{"formula": "rhombohedral Bi", "sg": "No. 166", "case": "Cr in dilute solid solution", "xc": "ML-r²SCAN+rVV10", "heat of solution from its element [eV]": 1.6}
{"formula": "KBr (100)/Bi2TeO6 (010) heterostructure", "xc": "ML-r²SCAN+rVV10 with HSE06 band edges", "valence offset (film less substrate) [eV]": -0.2}
{"formula": "monoclinic ZrS3", "sg": "No. 11", "case": "N(S)", "xc": "ML-HSE06", "remark": "further charges may be stable", "transition level above valence band (0/-1) [eV]": 1.2}
{"formula": "amorphous Bi79Zn21 oxide", "xc": "ML-r²SCAN+rVV10", "remark": "a learned potential made the glass", "Young's modulus [GPa]": 44}
{"formula": "non-crystalline Ga0.84Y0.1La0.06O1.5", "xc": "ML-r2SCAN", "remark": "a learned potential made the glass", "formation energy [eV/atom]": -2.5}
{"formula": "non-crystalline Ge0.25As0.29Sb0.05Te0.41", "xc": "ML-r²SCAN with HSE06's shift", "remark": "a learned potential made the glass; this method failed a lab check", "predicted Tauc gap [eV]": 0.6}
{"formula": "monoclinic AgAuO2", "sg": "No. 14", "case": "N(O)", "xc": "ML-HSE06", "remark": "further charges may be stable", "transition level above valence band (0/-1) [eV]": 1.3}
{"formula": "monoclinic InGa4Al5P8As2(101) surface", "sg": "No. 4", "xc": "ML-r2SCAN", "surface energy [J/m²]": 0.9}
{"formula": "trigonal YAgAs2S6", "sg": "No. 163", "xc": "ML-r²SCAN+rVV10", "shear modulus [GPa]": 13}
{"formula": "rhombohedral LiErS2", "sg": "No. 166", "xc": "ML-r2SCAN", "hole mass [m_e]": 0.9}
{"formula": "ZnCu2Ge7Se2S14", "sg": "P1", "case": "Cu vacancy", "xc": "ML-HSE06", "remark": "further charges may be stable", "transition level above valence band (0/-1) [eV]": 0.3}
{"formula": "trigonal MnAl2(0001) surface", "sg": "No. 164", "xc": "ML-r2SCAN", "adsorption energy of CH3 by r2SCAN [eV]": 0.4}
{"formula": "monoclinic SrCO3(001) surface", "sg": "No. 14", "case": "from the bulk band edges", "xc": "ML-HSE06", "ionization potential [eV]": 6.6}
{"formula": "t-HfO2 (100) covered by NbAs (001), coincidence cell 4", "xc": "ML-r²SCAN+rVV10 with HSE06 band edges", "remark": "this method failed a lab check", "electron barrier [eV]": 1.8}
{"formula": "Ba3ScRhO6", "sg": "R-3c", "case": "neutral Ba vacancy, Ba-rich", "xc": "ML-r2SCAN", "formation energy [eV]": 6.6}
{"formula": "non-crystalline Si0.62N0.16O0.11H0.11 (2.172 g/cc)", "xc": "ML-r²SCAN+rVV10", "remark": "a learned potential made the glass", "Young's modulus [GPa]": 95}
{"formula": "monoclinic RbNd(SO3)2(010) surface", "sg": "No. 15", "xc": "ML-r²SCAN+rVV10", "remark": "4f levels left out", "ionization potential [eV]": 5.9}
{"formula": "triclinic PrMg2Cd2AgTe3Se3", "sg": "No. 1", "xc": "ML-HSE06", "electronic permittivity": 6.2}
{"formula": "benitoite-type BaSi4O9", "case": "Ni(Si)", "xc": "ML-r²SCAN with HSE06 band edges", "remark": "further charges may be stable", "transition level above valence band (0/-1) [eV]": 2.0}
{"formula": "monolayer h-BN on Ti(0001)", "xc": "ML-r²SCAN+rVV10", "unrelaxed work of separation [J/m²]": 1.8}
{"formula": "CuCl (110) on a LiBr (110) substrate, coincidence cell 3", "xc": "ML-r²SCAN+rVV10", "remark": "this method failed a lab check", "work of separation [J/m²]": 0.4}
{"formula": "GaAs1−xPx (x = 0.5625)/HgxMg1−xS (x = 0.5) heterojunction, pseudomorphic on GaAs(001)", "xc": "ML-HSE06+SOC", "remark": "this method failed a lab check", "hole barrier from the first layer into the second [eV]": 1.1}
{"formula": "rhombohedral Fe3Ni2(10-17) surface", "sg": "No. 166", "xc": "an ML model of the study of adsorption in HSE06 (starting from r²SCAN's structures)", "adsorption energy of O by HSE06 [eV]": -0.7}
{"formula": "ZrSiS/ML WSi2N4 contact", "xc": "ML-r²SCAN+rVV10", "unrelaxed work of separation [J/m²]": 0.3}
{"formula": "KF (100) on a Rb2PtS2 (011) substrate", "xc": "ML-r²SCAN+rVV10", "remark": "this method failed a lab check", "work of separation [J/m²]": 0.3}
{"formula": "monolayer h-BN on TiN(100)", "xc": "ML-r²SCAN+rVV10", "unrelaxed work of separation [J/m²]": 0.4}
{"formula": "ZrAs/AlGaN2 (000-1) interface", "xc": "ML-r²SCAN with HSE06 band edges", "remark": "this method failed a lab check", "electron barrier [eV]": 1.2}
{"formula": "triclinic La2Mo2O9", "sg": "No. 1", "case": "Mo(La)", "xc": "ML-r²SCAN with HSE06 band edges", "remark": "further charges may be stable", "transition level above valence band (0/-1) [eV]": 3.8}
{"formula": "La2Pa2SiGe3O16", "sg": "Pmn21", "xc": "ML-r2SCAN", "hole mass [m_e]": 5}
{"formula": "bilayer HfCoTe2", "xc": "ML-r²SCAN+rVV10", "remark": "this method failed a lab check", "work of separation [J/m²]": 0.36}
{"formula": "Sr4BSIN4", "sg": "R-3m", "xc": "ML-r2SCAN", "remark": "without LO-TO splitting", "highest zone-center phonon frequency [cm⁻¹]": 1951}
{"formula": "tetragonal Cu3CoTe4", "sg": "No. 121", "case": "Co_Cu–Cu_Co double antisite, charge: 0", "xc": "ML-r2SCAN", "energy to exchange two nearby atoms [eV]": 0.1}